Approximate values: calculated results with some random noise added.

For a system consisting of As- or P-site Se at the In0.5Ga0.5P-on-GaAs(001) interface (at a coverage of 0.78 × 10¹⁴ atoms cm⁻²), the approximate r2SCAN ΔE_seg (In0.5Ga0.5P bulk → interface) is about 0.00 eV.
Note on the O-Hf pair (O(i)–Hf(La)) in hexagonal lanthanum oxide (P-3m1) (remark: the host may rearrange around Hf_La–O_i(-3)): transition level (-3/-1) above Ev with approximate HSE06 is 4.97 eV.
The migration barrier for 3D diffusion for diffusion of interstitial Br in gallium phosphide (GaP) (+1 charge state), according to approximate HSE06, is 1.08 eV.
The approximate HSE06 number for the ΔE_seg (In0.25Ga0.75N bulk → interface) of the O-on-N substitutional defect at the interface of In0.25Ga0.75N on (0001)-oriented GaN (at a coverage of 2.85 × 10¹⁴ atoms cm⁻²) is 0.00 eV.
With exchange and correlation described by approximate r2SCAN+rVV10 with HSE06 band edges, the conduction band offset of MoO3 with respect to BaTiO3 for an orthorhombic MoO3(100)/tetragonal BaTiO3(110) heterostructure is about -2.4 eV.
For the Si0.75Ge0.25/Si(001) interface containing Br interstitials (at a coverage of 1.69 × 10¹⁴ atoms cm⁻²) (remark: the alloy is an ordered stand-in), the ΔE_seg (Si0.75Ge0.25 bulk → interface) at the approximate HSE06 level of theory is 0.03 eV.
Approximate PBE0 puts the binding energy Eb (positive if bound) for C(O)^{-1} + Cu(i)^{+1} ⇌ (C(O)-Cu(i))^{0} for the Cu-C pair (Cu(i)–C(O)) in alpha-quartz silica (P3221) at 3.0 eV.
Evaluating the double acceptor level (-2/-1) below Ec for the Zn-Be pair (Zn(Ga)–Be(Ga)) in gallium nitride (GaN) with approximate HSE06 gives about 2.16 eV.
The approximate r2SCAN prediction for the segregation energy relative to bulk germanium of the F interstitial at the interface between Ge and the Si(001) substrate (at a coverage of 1.69 × 10¹⁴ atoms cm⁻²) is 0.0 eV.
If you need the binding energy Eb (positive if bound) for neutral pair from neutral constituents for the Si-F pair (Si(Zr)–F(O)) in m-zirconia, approximate HSE06 gives about 0.68 eV.
Note that the approximate r2SCAN energy change on moving the impurity from the main interface site to the Al site in the bulk of Al0.5Ga0.5As for Cd in place of Al or Ga at the interface of Al0.5Ga0.5As on GaAs(001) (1.56×10¹⁴ per cm²) is about 0.05 eV.
For the Nb-Ca pair (Nb(Zr)–Ca(Zr)) in monoclinic zirconia (P21/c), the double acceptor level (-2/-1) above Ev expected from approximate PBE0 is 4.5 eV.
